Ag2NiSnSe4 (space group P1) was studied in ML-r2SCAN shifted to the HSE06 gap, where its predicted absorption onset energy minus bandgap equals 0.138 eV.